Crystal	Space group	Case	Method	Remark	Result
amorphous Ge₄₁Te₄₀S₁₉	-	-	ML-r2SCAN+D3	a learned potential made the glass	per-atom formation energy -0.04 eV per atom
ScNiGa₂/N-terminated diamond(001) Schottky junction	-	-	ML-r2SCAN with HSE06 band edges	this method failed a lab check	Schottky barrier Φ_n 3.43 eV
CdLi₂S₂Se₂Sn	Fmm2	nitrogen dopant on a selenium site (N_Se), under the most favorable growth conditions for the defect	ML-r2SCAN with HSE06 band edges	further charges may be stable	midgap formation energy 3.36 eV
CdSe	P42/mnm	-	ML-DD-RSH-CAM with spin-orbit coupling	-	estimated energy band gap 2.14 eV
TaPt₂/InGaAs₂(110) Schottky junction	-	-	ML-r2SCAN with HSE06 band edges	this method failed a lab check	Schottky barrier Φ_n -0.09 eV
Ruddlesden-Popper Ca₄O₁₀Ti₃	-	neutral missing calcium atom (v_Ca), in the calcium-rich limit	ML-r²SCAN	-	E_f 9.25 eV
amorphous Ge17B7Te74S2	-	-	ML-r²SCAN	a learned potential made the glass	static relative permittivity ε_r 25.4
platinum(111)/tungsten trioxide (010) interface	-	-	ML-r2SCAN+rVV10	this method failed a lab check	work of separation 0.52 J m-2
BeMg₁₅Se₈Te₈	C2	-	ML-HSEsol	-	E_f -1.15 eV per atom
C₆Hf₆Th	P4/mmm	-	ML-r²SCAN	-	electrical resistivity at 300 K 23.3 uOhm cm
AuOs/amorphous hafnium oxide interface	-	-	ML-r²SCAN	a learned potential made the glass	unrelaxed W_ad 0.64 J m-2
In₀.₁₈₇₅Al₀.₆₂₅Ga₀.₁₈₇₅Sb/gallium antimonide heterojunction on GaSb(110)	-	-	ML-HSE06 + spin-orbit coupling	this method failed a lab check	conduction-band offset (second layer minus the first layer) -0.37 eV